- YBe3N3 (Pm-3n), Li replacing Be: ML-r2SCAN with HSE06 band edges (remark: further charges may be stable) transition level above valence band (0/-1) 0.27 eV
- Al2GeO5 (Pnma), interstitial O: ML-DFT-HSE06 (remark: further charges may be stable) transition level above valence band (0/-1) 3.02 eV
- GdNbSiN4 (Pna21), Gd on the Si site: ML-DD-RSH-CAM (remark: further charges may be stable) transition level above valence band (0/-1) 0.85 eV
- PoTeSe (P-3m1), Te vacancy: ML-r2SCAN with HSE06 band edges (remark: further charges may be stable) transition level above valence band (0/-1) 0.38 eV
- ZnScAlO4 (Cmcm), Mg replacing Al: ML-r2SCAN with HSE06 band edges (remark: further charges may be stable) transition level above valence band (0/-1) 1.06 eV
- Cu2CdGeSe2S2 (Fmm2), Zn replacing Ge: ML-DFT-HSE06 (remark: further charges may be stable) transition level above valence band (0/-1) 0.09 eV
- ordered Ga0.5Al0.5As (P-4m2), Mg replacing Al: ML-r2SCAN with HSE06 band edges (remark: further charges may be stable) transition level above valence band (0/-1) 0.03 eV
- scandium pyrosilicate (Fd-3m), Mg replacing Sc: ML-DD-RSH-CAM (remark: further charges may be stable) transition level above valence band (0/-1) 1.50 eV
- molybdenum(IV) selenide (P-6m2), At replacing Se: ML-DFT-HSE06 (remark: further charges may be stable) transition level above valence band (0/-1) 1.44 eV
- ordered MgTe0.75S0.25 (P-43m), Co replacing Mg: ML-DFT-HSE06 (remark: further charges may be stable) transition level above valence band (0/-1) 2.42 eV
- Mg3Te2Se (Cc), Se vacancy: ML-DFT-HSE06 (remark: further charges may be stable) transition level above valence band (0/-1) 3.04 eV
- Zn2MoS4(TeS3) (P21), Mo on the Te site: ML-r2SCAN with HSE06 band edges (remark: further charges may be stable) transition level above valence band (0/-1) 1.75 eV
- KInSb3P (P21/m), Sb on the K site: ML-DFT-HSE06 (remark: further charges may be stable) transition level above valence band (0/-1) 0.79 eV
- ScInN2 (I41/amd), In on Sc's site: ML-DFT-HSE06 (remark: further charges may be stable) transition level above valence band (0/-1) 2.33 eV
- Hf3ZrO8 (P1), Co on Hf's site: ML-DFT-HSE06 (remark: further charges may be stable) transition level above valence band (0/-1) 0.89 eV
- CaSi(BO3)2 (R-3), Li on Ca's site: ML-DFT-HSE06 (remark: further charges may be stable) transition level above valence band (0/-1) 0.88 eV